Rb2Pb2Si2O7 in P-3m1, v_O migration, ion charge: -2, path: the easiest
functional: ML-r2SCAN on a learned potential's paths
activation energy for migration: 0.72 eV

junction between AlAs0.9375P0.0625 and GaAs on a (110) In0.3125Ga0.6875As substrate
functional: ML-HSE06 + SOC
remark: this method failed a lab check
valence band discontinuity ΔE_v (positive if higher in AlAs0.9375P0.0625): -0.59 eV

junction between LaAl0.25Lu0.75O3 and AgNb0.5Sb0.5O3 on a (001) Ba0.5Sr0.5Zr0.75Ti0.25O3 substrate
functional: an ML model of a dielectric-dependent hybrid + SOC
remark: this method failed a lab check
valence band discontinuity ΔE_v (positive if higher in LaAl0.25Lu0.75O3): -0.03 eV

a-NYO3 on a GaN substrate
functional: ML-r2SCAN with hybrid band edges
remark: a learned potential made the glass; this method failed a lab check
conduction band discontinuity ΔE_c (positive if higher in NYO3): 1.52 eV

NbSn2MoO6(11-1) slab in Cm
functional: ML-RPBE
RPBE adsorption energy of N: 0.63 eV

arsenic pentasulfide (As2S5) in P-1, (-221) facet, from the bulk band edges
functional: ML-r2SCAN meta-GGA
VBM depth below vacuum: 6.05 eV

B6Se3N4(0001) slab in P6_3/m
functional: ML-r2SCAN meta-GGA
VBM depth below vacuum: 5.82 eV

LaB6/GaSb(100)
functional: ML-r2SCAN meta-GGA
energy per unit interface area: 1.09 J/m2

In4Sn in P4/nbm, neutral missing In atom, In-rich conditions
functional: ML-r2SCAN meta-GGA
E_form: 0.27 eV

MnSF2(100) slab in P2_1/c, from the bulk band edges
functional: ML-HSE06 hybrid DFT
VBM depth below vacuum: 6.33 eV

TiSi15N16(10-10) slab in P3m1
functional: ML-r2SCAN meta-GGA
r²SCAN adsorption energy of N2: -0.64 eV

ScAlO3 in Pnma, Mn on Sc's site
functional: ML-HSE06 hybrid DFT
remark: further charges may be stable
(0/-) thermodynamic transition level above the valence band edge: 2.77 eV